C8H7N3O3 in Cc | ML-r²SCAN+rVV10 | κ_L (avg., isotopically pure, 300 K, r2SCAN-BTE): 1.49 W/m·K
ZnPtPdLa in R3m | ML-r²SCAN | estimated band gap: 0.00 eV
AlAs0.8125Sb0.1875/In0.5Ga0.5P on GaAs(001) | ML-HSE06 + spin-orbit coupling (remark: this method failed a lab check) | valence band offset ΔE_v (positive if lower in In₀.₅Ga₀.₅P): 0.33 eV
GaAs₀.₆₂₅P₀.₃₇₅–Al₀.₀₆₂₅Ga₀.₉₃₇₅As₀.₆₈₇₅P₀.₃₁₂₅ heterointerface grown on GaAs(001) | ML-HSE06 + spin-orbit coupling (remark: this method failed a lab check) | conduction band offset ΔE_c (positive if lower in GaAs₀.₆₂₅P₀.₃₇₅): -0.02 eV
BL Sr₂TeO₃ | ML-r²SCAN+rVV10 (remark: this method failed a lab check) | work of adhesion (W_ad): 0.369 J/m^2
amorphous Si-Ta-O-N (cation ratio Si:Ta = 77:23, N/(N+O) = 0.34) | ML-r²SCAN+rVV10 (remark: a learned potential made the glass) | E: 116 GPa
CuZr₂Sc in I4/mmm, (114) face | ML-r²SCAN | workfunction: 3.57 eV
Al₂CdSiN₄ in Cmc2₁ | ML-r²SCAN+rVV10 | compression modulus: 202 GPa
NbBO₄ (110) (I4₁/amd)/InGaO₃ (112̄0) (P6₃/mmc) | ML-r²SCAN+rVV10 (remark: this method failed a lab check) | ideal work of separation (W_sep): 1.04 J/m^2
Sc₂MnSe₂S₂ in Pbca | ML-HSE | estimated band gap: 1.99 eV
Ti₄O₅ (001) (I4/m)/ZnTe (110) (F4̄3m) interface | ML-r²SCAN+rVV10 with HSE06 band edges (remark: this method failed a lab check) | barrier height Φ_Bn: 0.84 eV
SrTi4O9 in Pmmn | ML-r²SCAN | effective mass of electrons: 2.45 m0